Estimated by a model fitted to DFT

## m-HfO2, complex formed by Se replacing O and W replacing Hf
estimated HSE06 results
complex binding energy for (Se_O-W_Hf)⁻ from Se_O⁰ + W_Hf⁻ (positive if bound): 1.03 eV

## AlN, complex formed by Sn replacing Al and an Al-site vacancy
ML-predicted HSE06 results
complex binding energy for (Sn_Al-V_Al)⁰ from Sn_Al⁺ + V_Al⁻ (positive if bound): 1.05 eV

## Ge, complex formed by a substitutional Br impurity and a substitutional Ga impurity
ML-estimated HSE06 results
complex binding energy for neutral pair from neutral constituents (positive if bound): 1.49 eV

## 4H-SiC, complex formed by S replacing C and Zn replacing C
ML-estimated HSE06 results
complex binding energy for (S_C-Zn_C)⁺ from S_C²⁺ + Zn_C⁻ (positive if bound): 1.13 eV

## Si, complex formed by a substitutional B impurity and a substitutional Pd impurity
estimated HSE06 results
complex binding energy for E_F at midgap (positive if bound): 0.23 eV

## GaN, complex formed by W replacing Ga and the F interstitial
ML-estimated HSE06 results
complex binding energy for neutral pair from neutral constituents (positive if bound): 3.15 eV

## quartz (SiO2) [P3221], complex formed by Mg replacing Si and interstitial O
ML-predicted HSE06 results
complex binding energy for neutral pair from neutral constituents (positive if bound): 2.5 eV

## ZnO, complex formed by Hf replacing Zn and La replacing Zn
surrogate HSE06 results
complex binding energy for neutral pair from neutral constituents (positive if bound): -0.55 eV